Approximate values: calculated results with some random noise added.

In the approximate HSE06 description of interstitial F at the Ge/Si(110) interface (1.59×10¹⁴ cm⁻²), the transfer energy from bulk Si to bulk Ge is about 0.0 eV.
For P in place of Ge or Si at the interface of Si0.5Ge0.5 on Si(001) (1.69×10¹⁴ per cm²) (remark: the alloy is an ordered stand-in), the energy to move the dopant from the silicon interior to the Si$_{0.5}$Ge$_{0.5}$ interior expected from approximate r²SCAN is 0.13 eV.
For Sb in place of As or P at the interface of In0.5Ga0.5P on GaAs(001) (1.56×10¹⁴ per cm²), we find the approximate r²SCAN impurity transfer energy from bulk GaAs to bulk In$_{0.5}$Ga$_{0.5}$P to be 0.21 eV.
Evaluating the impurity transfer energy from bulk GaAs to bulk In$_{0.5}$Ga$_{0.5}$P for Ga- or In-site Sn at the In$_{0.5}$Ga$_{0.5}$P-on-GaAs(001) interface (1.56×10¹⁴ cm⁻²) with approximate HSE06 gives about -0.2 eV.
The table lists the approximate r²SCAN energy to move the dopant from the silicon interior to the Si$_{0.5}$Ge$_{0.5}$ interior for B in place of Ge or Si at the interface of Si0.5Ge0.5 on Si(110) (1.19×10¹⁴ per cm²) (remark: the alloy is an ordered stand-in) as about -0.3 eV.
The energy to move the dopant from the silicon interior to the Si$_{0.75}$Ge$_{0.25}$ interior that approximate r²SCAN assigns to Sb_Ge or Sb_Si at the Si$_{0.75}$Ge$_{0.25}$/Si(110) interface (1.19×10¹⁴ cm⁻²) (remark: the alloy is an ordered stand-in) is about 0.05 eV.
The approximate r²SCAN value of the transfer energy from bulk Si to bulk Ge for nitrogen occupying Ge or Si lattice sites at the interface of germanium on (110)-oriented silicon (1.59×10¹⁴ cm⁻²) (remark: another sort of site lies lower) is 0.5 eV.
